crystal & method & remark & conduction band discontinuity ΔE$_{c}$ (positive if higher in In$_{0.5625}$Ga$_{0.4375}$As) [eV] \\
\hline
Al0.4375Ga0.5625As/In0.5625Ga0.4375As on InP(001) & ML-HSE06+SOC & this method failed a lab check & -0.67 \\